crystal & space group & theory & electron-phonon resistivity at 300 K [μΩ-cm] \\
\hline
Bi$_5$VSe$_4$ & I4/m & ML-r2SCAN & 107 \\
ScSiBi$_4$ & P4/nmm & ML-r2SCAN & 42.5 \\
Cr$_2$MnRuN & P4/mmm & ML-r2SCAN & 31.4 \\
Ba$_3$V$_4$Pb$_7$ & C2/m & ML-r2SCAN & 207 \\
Cr$_9$C$_7$Se$_2$ & P$\bar{6}$m2 & ML-PBEsol & 21.9 \\
La$_2$GaSi$_3$ & Pmm2 & ML-r2SCAN & 35.5 \\
PtSi & I$\bar{4}$m2 & ML-r2SCAN & 28.8 \\
Ta2NiO4Se2 & C2/m & ML-PBEsol & 48 \\